A fitted model's guesses for known or invented materials (not simulated directly)

Within ML-r2SCAN+rVV10, Ta(110) on ZnF2(110) (rutile structure) (remark: this method failed a lab check) is found to have a work of separation of 1.40 J/m².